ML estimates for real and hypothetical materials (not calculations).

[ML-r2SCAN] non-crystalline 80.4ZnO-8.7P2O5-10.9SiO2 (mol%) (remark: a learned potential made the glass): static dielectric constant ε0 = 9.9
[ML-r2SCAN+rVV10 with HSE06 band edges] MgTiO3 (10−14) (ilmenite type)–RuAl (110) interface: n-type SBH = 1.17 eV
[ML-r2SCAN] Pd2Pr5Sb (105) [I4/mcm, #140]: specific surface energy = 0.89 J m-2
[ML-r2SCAN+rVV10] HfTe2–1L-BiOBr interface: unrelaxed W_sep = 0.20 J m-2
[ML-r2SCAN] MnAu6Zn [Pc]: plasma frequency ωp = 5.51 eV
[ML-r2SCAN+rVV10] amorphous Si50Al38Zr12 oxide (remark: a learned potential made the glass): mass per unit volume = 2.88 g/cc
[ML-r2SCAN+rVV10 with HSE06 band edges] MnSnSb6Pb4S17 [P21/c], S vacancy (remark: further charges may be stable): acceptor level (0/-1) above Ev = 1.20 eV
[ML-PBEsol] Cd2La3As6 [C2/m, #12]: formation enthalpy = -0.91 eV per atom
[ML-HSE06] Sn5In3Na3P2O17 [R-3m, #166]: estimated bandgap energy = 2.86 eV
[ML-r2SCAN] Ag3CeSe3 (11-23) [R-3, #148]: O adsorption energy (r2SCAN) = 0.76 eV
[ML-r2SCAN] Ga2GeS5 [C222_1, #20]: formation enthalpy = -0.65 eV per atom
[ML-r2SCANh] delafossite AgTmO2 (remark: without LO-TO splitting): highest phonon wavenumber at q = 0 (without LO–TO splitting) = 628 cm^-1
[ML-r2SCAN] TiSb2 on Si(001): interfacial energy γ = 1.06 J m-2
[ML-r2SCAN] ZnCs2F4 [P6_3, #173]: hole mass = 10.1 m₀
[ML-HSE06 on a learned potential's paths] Sn10As12At2Au3 [Cc, #9], migration of the Sn vacancy, ion charge: 2, path: the easiest: activation energy for migration = 1.09 eV
[ML-HSE06] In10K3Si6Ge3As17P2 [P-1, #2]: estimated bandgap energy = 1.16 eV
[ML-r2SCAN+rVV10] non-crystalline In35Se65 (remark: a learned potential made the glass): tensile modulus = 31.3 GPa
[an ML model of a learned potential] non-crystalline 62.2SiO2-17.1Ta2O5-15.9MgO-4.9Sc2O3 (mol%): density (d) = 4.00 g/cc
[ML-r2SCAN+rVV10] Cu2C4N2H3SCl [P-1]: hole mass = 4.9 m₀
[an ML model of a calculation of effective masses (r2SCAN on HSE06's structure, without spin-orbit coupling)] LiCuGaO3 [C222]: direction-averaged hole mass = 4.1 m₀
[ML-r2SCAN] TlCuF3 [I4/mcm]: bulk modulus B = 59 GPa
[ML-DD-RSH-CAM] Ga18YGdB4N24 [P1, #1], N_Gd (remark: further charges may be stable): donor level (+1/0) above Ev = 1.86 eV
[ML-r2SCAN] CaNa2O2 [P2_1/c, #14]: εs = 8.3
[an ML model of a dielectric-dependent hybrid with spin–orbit coupling] interface of LaGa0.25Sc0.75O3 with PbZr0.75Sn0.25O3 (substrate: PbZr0.75Sn0.25O3(001)) (remark: this method failed a lab check): conduction-band offset (PbZr0.75Sn0.25O3 minus LaGa0.25Sc0.75O3) = -1.94 eV